Output of a DFT surrogate for possibly hypothetical materials (not calculations).

Formula; Symmetry; Method; Remark; Top optical phonon [cm⁻¹]
BaCo2GeO6; Pbcm; ML-r²SCAN+U; without LO-TO splitting; 795
Ca2 Cu1 Mo1 O6; P2_1/c; ML-r²SCAN; without LO-TO splitting; 787
Hf1 Mn1 O24 Sc14; P-1; ML-r²SCAN; without LO-TO splitting; 678
orthorhombic perovskite NaMgF3; -; ML-r²SCAN; without LO-TO splitting; 539